1. Ca₃Y₂Sb₄ (Pna2₁): ML-r²SCAN directionally averaged lattice thermal conductivity κl at room temperature for a monoisotopic composition (Peierls–Boltzmann equation, r2SCAN) 1.31 W/m-K
2. In₀.₃₁₂₅Ga₀.₆₈₇₅As₀.₆₈₇₅Sb₀.₃₁₂₅/InP on a (001) InP substrate: ML-HSE06 with spin–orbit coupling (remark: this method failed a lab check) conduction band offset ΔEc (positive if lower in In₀.₃₁₂₅Ga₀.₆₈₇₅As₀.₆₈₇₅Sb₀.₃₁₂₅) 0.12 eV
3. Sb₂S₃ (P1̄), interstitial H, growth conditions giving the lowest defect formation energy: ML-r2SCAN+rVV10 with HSE06 band edges (remark: further charges may be stable) defect formation energy E^f for a mid-gap Fermi level 1.09 eV
4. BaYAgSe₃ (Cmcm): ML-r2SCAN+rVV10 formation enthalpy -1.82 eV atom⁻¹